Neural-network predictions for known or invented materials (not first-principles results)

According to ML-DFT (r2SCAN), DyMg2Cu9 (space group P63/mmc) has a G-modulus of 46.0 GPa. At the ML-DFT (r2SCAN) level, Mg5Si3(CN2)2N6 (space group R-3m) shows a predicted band gap of 3.37 eV. According to ML-DFT (r2SCAN), C2H9N4O4P (space group Cc) has a lattice contribution to the thermal conductivity at 300 K (directional average, single isotope per element, r2SCAN + BTE) of 1.53 W m-1 K-1. At the ML-DFT (r2SCAN) level, crystalline AuOs on amorphous ZrO2 (remark: a learned potential made the glass) shows an unrelaxed work of separation of 1.27 J/m². According to ML-r2SCAN+rVV10, SrTa2O6(100) (Pnma) on an InBO3(10-11) (R-3c) substrate (remark: this method failed a lab check) has an ideal work of separation (W_sep) of 1.45 J/m². At the ML-r2SCAN+rVV10 level, C7H8N2 (space group I-4) shows an electron effective mass m* of 3.8 m0. At the ML-DFT (r2SCAN) level, amorphous ZrO2 with an IrLu overlayer, interfacial oxygen 2 nm⁻² (remark: a learned potential made the glass) shows an unrelaxed work of separation of 4.37 J/m². According to ML-DFT (r2SCAN), largely disordered Au3Lu on amorphous HfO2 (remark: a learned potential made the glass; this method failed a lab check) has an effective work function of 3.92 eV. According to ML-DFT (r2SCAN), Na5Mg6Cd4Al5S20 (space group Cm) has an electronic dielectric permittivity εel (r2SCAN meta-GGA) of 4.00. At the ML-r2SCAN+rVV10 level, Ag2BeGeTe4 (space group P3) (remark: without LO-TO splitting) shows a highest-frequency Γ mode without LO–TO splitting of 439 cm^-1. According to ML-DFT (r2SCAN), Ac2MoO6 (space group I41/acd) (remark: without LO-TO splitting) has a highest-frequency Γ mode without LO–TO splitting of 907 cm^-1. According to ML-r2SCAN+U, V2BrClF4 (space group P21/m) has an incompressibility of 27.3 GPa.